Predictions of a model fitted to DFT for possibly hypothetical materials (not simulated directly)

* CdAg₂GeTe₂S₂ in No. 5, point defect Se_S, defect formation energy minimized over growth conditions: ML-r²SCAN with HSE06 band edges (remark: further charges may be stable) defect formation energy E^f for a mid-gap Fermi level -0.01 eV